Estimates, from a fitted model

# ML-estimated bulk modulus B [GPa]; ML-estimated fusion temperature [K]; ML-estimated thermal conductivity [W/(m K)]
AlP0.09Sb0.91, 60 1270 16.2
P63/mmc FeCoRuSe, 140 1302 11.0
BIr, 280 1915 35.4
HRh, 220 1256 43.2
NiAg2, 120 1195 128
CoN2, 230 1254 40.2
EuMnSi3, 90 1454 4.57
Pd0.9Sr0.1O, 200 1509 5.9
Cu2GeN, 110 978 21.1
Al0.24Fe0.76S2H, 43 939 2.56
Be3HgBi6S13, 38 1083 0.74
Zr2Nb2O9, 170 2079 2.92
Ti0.4ZnSi0.6F6, 33 765 2.25
Sb1.94As0.06O3, 32 898 1.61
Ba2Ho0.95Gd0.05ReO6, 150 2270 2.79
Cr0.29W0.71, 280 2861 85
Mg(CN)2, 25 584 5.8
MgAl2(SiO4)2, 110 1908 4.19
Co3In, 140 1327 19.3
TiCuSb2O6, 66 1168 2.08
K2ZnO2, 48 1115 2.47
Im-3 Ba0.92Ni4Sb9Sn3, 79 1105 13.1
Be3Al1.96W0.04Si6O18, 180 1900 9.6
P4mm YPd3C, 150 1506 10.6